Estimates, from a fitted model

Columns: ML-estimated Debye characteristic temperature [K]; ML-estimated fusion temperature [K]
Al0.92Pb0.08 | 352 840
BaErCuTe3 | 181 1500
As5Ge | 247 730
ZrAlCu | 381 1500
ErBe2Bi2 | 230 1400
SrCrFeAs2 | 252 1500
SiW3 | 435 2800
LuAlP2 | 336 2000
MgNiS2 | 407 1500
Al17Dy2 | 429 1200
Na5Bi2S6 | 233 1000
NdRh3O2 | 336 1800
Y2Sb9B36C | 617 2000
Sn3TcV | 268 1300
P2Re | 530 1900
Li4Y2GeS7 | 359 1400